Estimates for ideal, clean interfaces

cubic Co (111)/tetragonal MoO₂ (001) interface; ML-r2SCAN+rVV10; interfacial work of separation: 2.16 J/m2
Pm-3m ErMg(100) on Pm-3n Nb3Te(111); ML-r2SCAN+rVV10; interfacial work of separation: 2.91 J/m2
Al₂O₃ (112̄0) (corundum structure)/Pt₃Sn (111) interface; ML-r2SCAN+rVV10 (remark: this method failed a lab check: a work of adhesion's change between two substrates); interfacial work of separation: 0.91 J/m2
rhombohedral B₁₃C₂ (011̄2)/cubic ThRh₃ (111) interface; ML-r2SCAN+rVV10; interfacial work of separation: 4.39 J/m2
Pbam Y4C5(110) on I-42d SiO2(110); ML-r2SCAN+rVV10 (remark: this method failed a lab check: work of separation); interfacial work of separation: 2.25 J/m2
cubic ScPt (110)/cubic BAs (110) interface; ML-r2SCAN+rVV10 (remark: this method failed a lab check: work of separation); interfacial work of separation: 2.19 J/m2
LiYF₄ (101) (scheelite structure)/Tl (0001) interface; ML-r2SCAN+rVV10 (remark: this method failed a lab check: a work of adhesion's change between two substrates); interfacial work of separation: 0.32 J/m2
hexagonal Pr (0001)/tetragonal CuAlS₂ (110) interface; ML-r2SCAN+rVV10 (remark: this method failed a lab check: work of separation); interfacial work of separation: 1.82 J/m2
orthorhombic Cu₃Al (001)/TaN (101̄0) (P6̄m2) interface; ML-r2SCAN+rVV10; interfacial work of separation: 1.64 J/m2
orthorhombic TiSi (001)/cubic Nb₃Te (111) interface; ML-r2SCAN+rVV10; interfacial work of separation: 3.66 J/m2
cubic Fe (100)/monoclinic NbSb₂ (201̄) interface; ML-r2SCAN+rVV10; interfacial work of separation: 2.84 J/m2
Pnma NdRhO3(100) on Cmce BaSiN2(010); ML-r2SCAN+rVV10; interfacial work of separation: 1.17 J/m2
cubic Co (110)/orthorhombic CaAg (001) interface; ML-r2SCAN+rVV10; interfacial work of separation: 2.33 J/m2
cubic SnF₃ (111)/tetragonal CsAgO (100) interface; ML-r2SCAN+rVV10; interfacial work of separation: 1.1 J/m2
cubic YZn (100)/monoclinic Nb₂O₅ (111) interface; ML-r2SCAN+rVV10 (remark: this method failed a lab check: work of separation); interfacial work of separation: 3.38 J/m2
rhombohedral NiCl₂ (0001)/hexagonal AlN (101̄0) interface; ML-r2SCAN+rVV10; interfacial work of separation: 0.39 J/m2
I4/mcm Pt3Ge(211) on P63/m Nb3S4(10-10); ML-r2SCAN+rVV10; interfacial work of separation: 2.24 J/m2
Fd-3m HfMo2(111) on I4/mmm Pt2Si(101); ML-r2SCAN+rVV10; interfacial work of separation: 4.16 J/m2
cubic TmTl (111)/cubic LaMg₃ (111) interface; ML-r2SCAN+rVV10; interfacial work of separation: 2.27 J/m2
tetragonal AlGaAs₂ (100) [zincblende (110)]/tetragonal ZnSiAs₂ (110) interface; ML-r2SCAN+rVV10; interfacial work of separation: 1.88 J/m2
cubic Si (111)/monoclinic ZnV₂O₆ (001) interface; ML-r2SCAN+rVV10; interfacial work of separation: 1.52 J/m2
Pm-3m PrMg(100) on Cmcm LaRh(010); ML-r2SCAN+rVV10; interfacial work of separation: 1.66 J/m2
tetragonal Mn₂Au (001)/cubic CaF₂ (111) interface; ML-r2SCAN+rVV10 (remark: this method failed a lab check: work of separation); interfacial work of separation: 0.71 J/m2
P63/mmc AlTi4N3(0001) on Pm-3m TbHg(111); ML-r2SCAN+rVV10; interfacial work of separation: 3.13 J/m2